Surrogate-model predictions

- zinc-blende CdTe, 1NN complex of Ti at a site normally held by Cd with Li at an interstitial site: estimated HSE06 (remark: shallow levels aren't counted) transition level above valence band (+3/+1) 0.44 eV